{"compound": "Al6 In1 Sb7", "space_group": "P63", "method": "ML-HSE06 hybrid DFT", "formation energy [eV/atom]": -0.26}
{"compound": "Sr15Co7Ni25Ge32", "space_group": "P-4m2", "method": "ML-r2SCAN meta-GGA", "formation energy [eV/atom]": -0.44}
{"compound": "Gd1 I6 Tl3", "space_group": "C2", "method": "ML-r2SCAN+rVV10", "formation energy [eV/atom]": -1.04}
{"compound": "Al1 Co1 V6", "space_group": "Pm-3", "method": "ML-r2SCAN meta-GGA", "formation energy [eV/atom]": -0.15}
{"compound": "SrLaMnTaO6", "space_group": "P21", "method": "ML-r2SCAN+U", "formation energy [eV/atom]": -3.28}
{"compound": "Li6Al3H12IF2", "space_group": "P4/mmm", "method": "ML-r2SCAN meta-GGA", "formation energy [eV/atom]": -0.79}
{"compound": "As9 Nb11 O50", "space_group": "P-4", "method": "ML-r2SCAN meta-GGA", "formation energy [eV/atom]": -2.18}
{"compound": "C4 Os1 Re4 W1", "space_group": "P-6m2", "method": "ML-r2SCAN meta-GGA", "formation energy [eV/atom]": -0.07}